Estimates, from a fitted model

La0.3Pr0.7N0.94 -> ML-estimated microhardness: 5.2 gigapascals
Room-temperature ML-estimated hardness of NbAl₅B₂: 10.5 GPa